# Machine-learning estimates for real and hypothetical materials

compound & space group & method & free-carrier plasma frequency [eV] \\
\hline
MgRh3In2 & P-3m1, #164 & ML-DFT-r2SCAN & 4.50 \\